# Properties predicted by machine learning

Compound	Space group	Method	Shear modulus G [GPa]
LaBi4B2Sb2O3	Pmn2_1	ML-r²SCAN	19.3
Cs2SrBr3F	P3_1	ML-r2SCAN+U+rVV10	7.5
Ba5Te2Pd2I6	I-42m	ML-r²SCAN	11.1
Sr2Ag7Ga3	P2/m	ML-r²SCAN	27.5
Li7Ca6Tb8Rh7Au6	I4/mmm	ML-r2SCAN+rVV10	25.1
AlHf3N5	Pm	ML-r²SCAN	105
CaMgTe2	Fd-3m	ML-r2SCAN+rVV10	27.8
Dy2TeO6	P2_12_12_1	ML-r²SCAN	67
Na2V(PO4)F2	Pna21	ML-r2SCAN+U	32.2
Ba2RhZn	R3m	ML-r2SCAN+rVV10	5.5
MgV16Hg7Sb14P2	Cmmm	ML-r²SCAN	29.6
Ca2LaNbO6	R3	ML-r²SCAN	50
Sc2Mo2C3	C2/m	ML-DFT-LDA	122
K6Li3Sn2P5O20	P1	ML-r²SCAN	20.4
CsKNpO4	P-4	ML-r²SCAN	24.5
Tl4LuBi3S8	Cc	ML-r2SCAN+rVV10	19.1